Compound, Space group, System, Theory, Remark, Result
monoclinic Sn₇ZrHo₂Ca₇Sb₁₄S₄₇, "C2/c, No. 15", "S vacancy, in the growth that favours it most", ML-r2SCAN+rVV10 with HSE06 band edges, further charges may be stable, ΔHf (EF = E_VBM + Eg/2) 0.88 eV
cubic scandium nitride, "Fm3̄m, No. 225", "N-site Si, in the growth that favours it most", ML-r2SCAN with HSE06 band edges, further charges may be stable, ΔHf (EF = E_VBM + Eg/2) 5.51 eV
monoclinic boron carbide, "Cm, No. 8", C-site Ga, "an ML model of the study of a defect (r2SCAN, against HSE06's band edges)", further charges may be stable, "defect formation energy E_f (EF at midgap, most favorable chemical potentials) 3.50 eV"
triclinic AlO₄N, "P1̄, No. 2", Al-site Si, "an ML model of the study of a defect (r2SCAN, against HSE06's band edges)", further charges may be stable, "defect formation energy E_f (EF at midgap, most favorable chemical potentials) 1.83 eV"
triclinic Sc₆Lu₃Y₃Gd₂₀O₄₈, "P1̄, No. 2", "Lu-on-Sc antisite, in the growth that favours it most", ML-r2SCAN with HSE06 band edges, further charges may be stable, ΔHf (EF = E_VBM + Eg/2) -0.05 eV
CsSrSb, P4/nmm, "Sm on Sr's site, in the growth that favours it most", ML-r2SCAN+rVV10 with HSE06 band edges, further charges may be stable, ΔHf (EF = E_VBM + Eg/2) 0.16 eV
CdP2, P21/c, "P on Cd's site, in the growth that favours it most", ML-r2SCAN with HSE06 band edges, further charges may be stable, ΔHf (EF = E_VBM + Eg/2) 1.85 eV
BaOsO3, P21/m, "Sb on Os's site, in the growth that favours it most", ML-r2SCAN with HSE06 band edges, further charges may be stable, ΔHf (EF = E_VBM + Eg/2) 1.16 eV
rhombohedral GeAs₂Se₄, "R3̄m, No. 166", As-site Be, "an ML model of the study of a defect (r2SCAN+rVV10, against HSE06's band edges)", further charges may be stable, "defect formation energy E_f (EF at midgap, most favorable chemical potentials) -0.01 eV"
cubic Ag₇PS₆, "P2₁3, No. 198", "S-site N, in the growth that favours it most", ML-r2SCAN with HSE06 band edges, further charges may be stable, ΔHf (EF = E_VBM + Eg/2) 2.55 eV
monoclinic silicon disulfide, "P2₁/c, No. 14", "Si-site Mn, in the growth that favours it most", ML-r2SCAN with HSE06 band edges, further charges may be stable, ΔHf (EF = E_VBM + Eg/2) 1.05 eV
trigonal Cu₂InGaO₄ (copper indium gallium oxide), "P3̄m1, No. 164", "In-site Mg, in the growth that favours it most", ML-r2SCAN with HSE06 band edges, further charges may be stable, ΔHf (EF = E_VBM + Eg/2) -0.16 eV